# Machine-learning estimates for materials that may not exist (not calculations)

When P63/mmc Hf(10-10) on R-3m Ba2NF(10-14) is calculated with ML-r2SCAN+rVV10 with HSE06 band edges (remark: this method failed a lab check), the electron barrier is 0.05 eV. When Mn_Sc in scandium aluminum nitride ScAl3N4 (Amm2) is calculated with an ML model of the study of a defect (r2SCAN, against HSE06's band edges) (remark: further charges may be stable), the defect's formation energy in mid-gap, under the growth that favours it is -0.35 eV. When intermetallic Ba2PtSn6 (P-3m1) is calculated with ML-r2SCAN+rVV10, the shear modulus is 22.7 GPa. We ran ML-r2SCAN on O in dilute solid solution in beta-tungsten and found that its heat of solution from its element is 0.62 eV. When Sr(111) on a Mo-terminated A15-structured Mo3Si(110) substrate is calculated with ML-r2SCAN+rVV10 (remark: this method failed a lab check), the work of separation is 2.10 J/m². When Ti2Mn2TlSe4S4 (R-3m) is calculated with ML-r2SCAN, the estimated band gap is 0.00 eV. We ran ML-r2SCAN on Rh in Al at 500 K and found that its free energy of segregation to grain boundaries is -0.51 eV. We ran ML-r2SCAN+rVV10 with HSE06 band edges on a film of Pnma NiSi(011) on I-42d CdGeAs2(101) (remark: this method failed a lab check) and found that its electron barrier is 0.14 eV. We ran ML-r2SCAN+rVV10 with HSE06 band edges on Tl(0001) on a ZrO2-terminated cubic perovskite-structured BaZrO3(001) substrate and found that its electron barrier is 1.48 eV. When Rb2NbMo2AsO12 (P-1) is calculated with ML-r2SCAN, the electronic permittivity by r2SCAN is 3.77. We ran ML-r2SCAN on Se in Cu at 450 K and found that its free energy of segregation to grain boundaries is -0.85 eV. We ran ML-HSE06 on Sb_Sn in Sn2W8Se11S12 (P-3) (remark: further charges may be stable) and found that its transition level above valence band (+1/0) is 0.88 eV. We ran ML-HSE06 on Ba5Si10Bi2Pd3Pt10 (P4/m) and found that its estimated band gap is 0.00 eV. We ran ML-r2SCAN on Pd3Zn (Pm-3m) and found that its resistivity at 300 K is 14.3 μΩ cm. When amorphous Si52Y26Al22 oxynitride with 40% N is calculated with ML-r2SCAN+rVV10 (remark: a learned potential made the glass), the formation energy is -2.47 eV/atom. When glassy Al0.65Mg0.15La0.12Si0.08O1.465 is calculated with an ML model of a learned potential, the density is 3.41 g/cm³.